1. I41md NbAs(001) on Im-3m Mo(100): ML-r2SCAN+rVV10 (remark: this method failed a lab check) work of separation (WoS) 4.8 J m⁻²
2. La<sub>2</sub>TiO<sub>5</sub> (110) surface [#63]: ML-r2SCAN ionisation energy 5.5 eV
3. Rh<sub>6</sub>Zn<sub>5</sub>In [#71]: ML-r2SCAN bulk modulus B 192 GPa
4. monolayer WSSe (S side down) on RuAl(110): ML-r2SCAN+rVV10 with HSE06 band edges (remark: this method failed a lab check) Schottky barrier to the conduction band 0.7 eV
5. SrGePd<sub>2</sub>Pb<sub>2</sub>O<sub>9</sub> [#87], V<sub>Pd</sub> center, in the growth that favours it most: ML-r2SCAN with HSE06 band edges (remark: further charges may be stable) formation energy with the Fermi level at midgap 2.9 eV
6. monolayer WSe2 on Au(110): ML-r2SCAN+rVV10 with HSE06 band edges (remark: this method failed a lab check) Schottky barrier to the conduction band 0.7 eV
7. TaMg on amorphous ZrO2: ML-r2SCAN (remark: a learned potential made the glass; this method failed a lab check) gate electrode EWF 3.5 eV
8. Ce(001) on YF3(001) (β-YF3 structure): ML-r2SCAN+rVV10 (remark: this method failed a lab check) interfacial cleavage energy 1.0 J m⁻²
9. Cd4Te3Se [Pmn21]: ML-HSE06 predicted energy gap 1.5 eV
10. amorphous Si40Y28Al27Ti5 oxide: ML-r2SCAN (remark: a learned potential made the glass) predicted band gap E<sub>g</sub> including band-tail states 3.6 eV
11. ZrOSCl6 [P21/c], at 300 K: ML-r2SCAN lattice thermal conductivity κ<sub>l</sub> in the absence of isotopic disorder 0.5 W/(m·K)
12. Lu15Bi16HfO48 [R3], (01-15) surface: ML-r2SCAN surface formation energy 0.7 J m⁻²
13. Ra<sub>4</sub>(O<sub>2</sub>)F<sub>6</sub> [#65]: ML-r2SCAN+rVV10 shear modulus of elasticity 22 GPa
14. In<sub>3</sub>O<sub>4</sub>F (0001) surface [#147]: ML-r2SCAN ionisation energy 8.1 eV
15. Cu<sub>10</sub>MgO<sub>2</sub>(PO<sub>4</sub>)<sub>6</sub> [#2], Mg<sub>P</sub> center: ML-DD-RSH-CAM (remark: further charges may be stable) charge-state transition level (+/0) referenced to the VBM 1.7 eV
16. ZrTiPt<sub>2</sub>Cu<sub>2</sub>Al<sub>2</sub> [#115]: ML-r2SCAN predicted energy gap 0.0 eV